Surrogate-model predictions

formula, symmetry, case, functional, remark, result
zinc-blende CdTe, F-43m, "Ti on Cd's site next to interstitial vanadium (V, which isn't a vacancy)", estimated HSE06 hybrid DFT, shallow levels aren't counted, (+3/+2) defect level above the top of the valence band 0.35 eV
AlN, -, "diffusing Si interstitials carrying total charge +2, wurtzite", ML-estimated HSE06, -, migration barrier 1.38 eV
"crystalline InGaZnO4, with Ga and Zn ordered in rows", -, substitutional Be on the In site adjacent to the F_O substitutional defect, ML-estimated HSE06, -, binding energy in the neutral charge state 3.04 eV
c-In2O3, -, S_O substitutional defect with the Cu_i defect as its nearest neighbour, surrogate HSE06, -, binding energy of the +6 complex -2.22 eV
o-HfO2, Pca21, Mn interstitial adjacent to Sc at a site normally held by Hf, ML-estimated HSE06, shallow levels aren't counted, ε(+4/+3) − E_V 1.14 eV
4H-SiC, -, Sn_C-C_i pair, ML-HSE06, shallow levels aren't counted, transition level for +2/+1 relative to the VBM 1.37 eV
cubic Y2O3, Ia-3, "nearest-neighbor pair of an extra, interstitial oxygen atom and indium at an yttrium site", estimated HSE06, shallow levels aren't counted, energy of the +1/0 transition above the valence band top 0.9 eV
zircon (ZrSiO4), -, Se replacing an O atom paired with the O vacancy, ML-estimated HSE06, -, binding energy (positive if they attract) (Se_O(0) + v_O(+2) → Se_O–v_O(+2)) 0.97 eV